ML-DFT-r2SCAN gives the a-Al2O3/crystalline MoTaN2 interface, with 4.5 interfacial O atoms per nm² (remark: a learned potential made the glass; this method failed a lab check) an eWF of 4.90 eV.
ML-DFT-r2SCAN gives the a-SiO2/largely disordered HfPt interface (remark: a learned potential made the glass; this method failed a lab check) an eWF of 3.73 eV.
ML-DFT-r2SCAN gives the a-HfSiO4/crystalline Hf3TiN4 interface, with 7 interfacial O atoms per nm² (remark: a learned potential made the glass; this method failed a lab check) an eWF of 4.80 eV.
ML-DFT-r2SCAN predicts that the a-ZrO2/YPt interface (remark: a learned potential made the glass; this method failed a lab check) has an eWF of 3.62 eV.
ML-DFT-r2SCAN predicts that the a-HfO2/largely disordered IrRu interface (remark: a learned potential made the glass; this method failed a lab check) has an eWF of 4.71 eV.
ML-DFT-r2SCAN predicts that the a-ZrO2/CaPd interface (remark: a learned potential made the glass; this method failed a lab check) has an eWF of 3.58 eV.
ML-DFT-r2SCAN gives the a-ZrO2/crystalline NiW interface (remark: a learned potential made the glass; this method failed a lab check) an eWF of 4.06 eV.
ML-DFT-r2SCAN gives the a-SiO2/Cr3Ta interface (remark: a learned potential made the glass; this method failed a lab check) an eWF of 4.00 eV.
ML-DFT-r2SCAN predicts that RhPt on amorphous Al2O3 (remark: a learned potential made the glass; this method failed a lab check) has an eWF of 5.11 eV.
ML-DFT-r2SCAN gives Sr3In on amorphous SiO2 (remark: a learned potential made the glass; this method failed a lab check) an eWF of 2.84 eV.
ML-DFT-r2SCAN gives the a-HfO2/Ta3Zn interface (remark: a learned potential made the glass; this method failed a lab check) an eWF of 3.77 eV.
ML-DFT-r2SCAN gives the a-HfO2/crystalline Ru3Tc interface (remark: a learned potential made the glass; this method failed a lab check) an eWF of 4.40 eV.
ML-DFT-r2SCAN predicts that the a-SiO2/VHf interface (remark: a learned potential made the glass; this method failed a lab check) has an eWF of 3.68 eV.
ML-DFT-r2SCAN gives the a-Al2O3/Pb3Co interface (remark: a learned potential made the glass; this method failed a lab check) an eWF of 4.11 eV.
ML-DFT-r2SCAN predicts that the a-Al2O3/largely disordered Zr3Ni interface, with 4.5 interfacial O atoms per nm² (remark: a learned potential made the glass; this method failed a lab check) has an eWF of 3.55 eV.
ML-DFT-r2SCAN gives the a-SiO2/Sb3Ag interface (remark: a learned potential made the glass; this method failed a lab check) an eWF of 4.25 eV.
ML-DFT-r2SCAN predicts that the a-HfSiO4/crystalline Ti3ZrN4 interface (remark: a learned potential made the glass; this method failed a lab check) has an eWF of 3.84 eV.
ML-DFT-r2SCAN gives the a-ZrO2/crystalline Cu3Cd interface (remark: a learned potential made the glass; this method failed a lab check) an eWF of 4.06 eV.
ML-DFT-r2SCAN predicts that the a-HfO2/crystalline TaGaC2 interface (remark: a learned potential made the glass; this method failed a lab check) has an eWF of 4.45 eV.
ML-DFT-r2SCAN predicts that CdPt on amorphous HfSiO4 with 7 O/nm² between them (remark: a learned potential made the glass; this method failed a lab check) has an eWF of 5.62 eV.
ML-DFT-r2SCAN predicts that crystalline ZrAlN2 on amorphous HfO2 (remark: a learned potential made the glass; this method failed a lab check) has an eWF of 3.41 eV.
ML-DFT-r2SCAN gives the a-HfSiO4/largely disordered Al3Ti interface, with 7 interfacial O atoms per nm² (remark: a learned potential made the glass; this method failed a lab check) an eWF of 3.77 eV.
ML-DFT-r2SCAN predicts that the a-SiO2/crystalline Nb3YN4 interface (remark: a learned potential made the glass; this method failed a lab check) has an eWF of 3.44 eV.
ML-DFT-r2SCAN gives the a-HfO2/crystalline Pt3W interface (remark: a learned potential made the glass; this method failed a lab check) an eWF of 4.82 eV.
ML-DFT-r2SCAN gives the a-ZrO2/InNi interface (remark: a learned potential made the glass; this method failed a lab check) an eWF of 4.02 eV.
ML-DFT-r2SCAN gives Cr3Ta on amorphous Al2O3 (remark: a learned potential made the glass; this method failed a lab check) an eWF of 3.98 eV.
ML-DFT-r2SCAN gives the a-HfO2/AuBe interface, with 2 interfacial O atoms per nm² (remark: a learned potential made the glass; this method failed a lab check) an eWF of 4.02 eV.
ML-DFT-r2SCAN gives the a-Al2O3/Co3Ba interface, with 4.5 interfacial O atoms per nm² (remark: a learned potential made the glass; this method failed a lab check) an eWF of 3.37 eV.
ML-DFT-r2SCAN predicts that the a-HfO2/crystalline Mo3ScN4 interface (remark: a learned potential made the glass; this method failed a lab check) has an eWF of 3.78 eV.
ML-DFT-r2SCAN gives the a-SiO2/Ti3Ba interface (remark: a learned potential made the glass; this method failed a lab check) an eWF of 2.81 eV.
ML-DFT-r2SCAN gives Rh on amorphous Al2O3 with 4.5 O/nm² between them (remark: a learned potential made the glass; this method failed a lab check) an eWF of 5.79 eV.
ML-DFT-r2SCAN gives crystalline Ni3Ti on amorphous Al2O3 with 7 O/nm² between them (remark: a learned potential made the glass; this method failed a lab check) an eWF of 4.84 eV.